Predictions of a model fitted to DFT

Crystal  Symmetry  Case  Theory  Remark  Result
tetragonal CaIn₂O₆Sr₂  I4mm  -  ML-HSE06  -  electronic permittivity 3.6
cubic BN₄Ti₃  Pm3̄m  -  ML-PBEsol  -  phonon-limited resistivity at 300 K 19 μΩ cm
Zn0.6875Mg0.3125S0.1875Se0.8125/ZnS0.6875Te0.3125 on In0.1875Al0.8125P(110)  -  -  ML-HSE06 + spin-orbit coupling  this method failed a lab check  electron barrier from the first layer into the second 0.0 eV
orthorhombic BFe₂₁Ge₄V₃  Cmcm  -  ML-r2SCAN  -  plasma frequency 2.7 eV
amorphous Fe74B14Ti12  -  -  ML-r2SCAN  a learned potential made the glass  formation energy 0.0 eV/atom
orthorhombic Sb₄Sr₅  Cmce  (130)-oriented surface, from the bulk band edges  ML-r2SCAN+rVV10  -  ionization energy 3.5 eV
amorphous Si55Al23Y22 oxynitride with 6% N  -  -  ML-r2SCAN  a learned potential made the glass  formation energy -3.0 eV/atom
monoclinic I₂O₆Pb₃Se₂  C2/c  I vacancy diffusion, ion charge: 2, path: the easiest  ML-HSE06 on a learned potential's paths  -  migration barrier 0.8 eV